1. K4Mg3Be3Cl16 (space group C2/m, no. 12): ML-r²SCAN+rVV10 shifted to the HSE06 gap refractive index at 589 nm 1.66
2. AgBi2O2(PO4) (space group R-3, no. 148): ML-r²SCAN+rVV10 shifted to the HSE06 gap refractive index at 589 nm 2.16
3. MgF3 (space group C2/m, no. 12): ML-r²SCAN+U+rVV10 shifted to the HSE06 gap refractive index at 589 nm 1.45
4. Rb4Cd4Cl3F9 (space group P42/mnm, no. 136): ML-r²SCAN shifted to the HSE06 gap refractive index at 589 nm 1.60
5. C4H8CdI2N8 (space group P21/c, no. 14): ML-r²SCAN+rVV10 shifted to the HSE06 gap refractive index at 589 nm 1.90
6. AgCo(AsO3)2 (space group C2/m, no. 12): ML-r²SCAN shifted to the HSE06 gap refractive index at 589 nm 1.92
7. KLaZrO4 (space group P-421m): ML-r²SCAN shifted to the HSE06 gap refractive index at 589 nm 1.94
8. Cd2CuPt2Au2F20 (space group Cm, no. 8): ML-r²SCAN+U shifted to the HSE06 gap refractive index at 589 nm 1.76
9. C18H18Bi2Br6F4 (space group P-1, no. 2): ML-r²SCAN+rVV10 shifted to the HSE06 gap refractive index at 589 nm 2.00
10. C4H6ClN3Zn (space group P21/c): ML-r²SCAN+rVV10 shifted to the HSE06 gap refractive index at 589 nm 1.68
11. Zn12In5Te16PS2 (space group Imm2, no. 44): ML-r²SCAN+rVV10 shifted to the HSE06 gap refractive index at 589 nm 3.25
12. Na4Zr5O12 (space group P-3m1, no. 164): ML-r²SCAN shifted to the HSE06 gap refractive index at 589 nm 1.91
13. KBaVF6 (space group P3m1, no. 156): ML-r²SCAN+U shifted to the HSE06 gap refractive index at 589 nm 1.53
14. Pb9As4Se15 (space group R3m): ML-r²SCAN+rVV10 shifted to the HSE06 gap refractive index at 589 nm 4.60
15. H31C37SN5O5 (space group C2, no. 5): ML-r²SCAN+rVV10 shifted to the HSE06 gap refractive index at 589 nm 1.89
16. C20H13BrO2S (space group P-1, no. 2): ML-r²SCAN+rVV10 shifted to the HSE06 gap refractive index at 589 nm 1.99